Estimates, from a fitted model

# ML-estimated thermal conductivity [W/(m K)]; ML-estimated formation enthalpy [eV/atom]; ML-estimated volume per atom [Å³]
erbium mercury selenide Er2HgSe4, 1.22 -1.55 27
zinc lanthanum selenide ZnLa2Se4, 1.15 -1.87 26
CuCo0.44Sn1.56S4, 1.02 -0.52 20
FeCl1.5Br0.5 [P-3m1], 2.04 -1.10 23
AsO3, 12.9 -1.16 13.0
cadmium strontium fluoride Cd0.2Sr0.8F2, 2.22 -3.84 15.3
strontium manganese zinc arsenide Sr5Mn4Zn6As10, 2.68 -0.77 22
TiCu3Te4, 2.96 -0.41 25
sodium praseodymium bismuth sulfide NaPr0.25Bi0.75S2, 0.70 -1.04 24
MnMg2Bi2, 2.12 -0.25 27
lithium samarium telluride LiSmTe2, 1.33 -1.48 29
Fe2CuSe0.11S3.89, 3.22 -0.53 16.5
magnesium chromium selenide MgCr2Se4, 3.29 -0.93 22
Sc2Se3 [Ia-3], 3.11 -1.92 24
NiP2.8In0.2, 8.2 -0.33 14.9
Eu4ErB3O10, 3.08 -3.29 13.4
LaSbTe1.6Se0.4O, 1.00 -1.62 27
potassium cadmium tin antimonide KCd2SnSb3, 0.82 -0.22 32
potassium thallium selenide KTlSe2, 0.73 -0.75 29
sodium chromium lead fluoride NaCrPb2F8, 0.79 -2.69 14.5
Zn2Si0.95Ge0.05S4, 2.98 -0.96 20
GeSnO4, 36.9 -1.96 10.6
BiAsS3, 0.76 -0.24 24
B3GdO10Sr4, 1.53 -3.25 13.6
Li2Se3Mo3O16, 1.72 -1.60 13.2
magnesium bismuth selenide MgBiSe [F-43m], 1.65 -0.76 28
cesium sodium selenide CsNa5Se3, 1.50 -1.25 29
KSbTe2 [Fm-3m], 0.79 -0.56 35
BeAl1.97Cr0.03O4, 26.8 -3.41 8.2
V2P3.92Sb0.08S13, 2.22 -0.51 23
Rb3Bi2I6Cl3, 0.236 -1.15 41
MgTiN2Yb0.012Dy0.008O0.03, 7.2 -1.51 10.5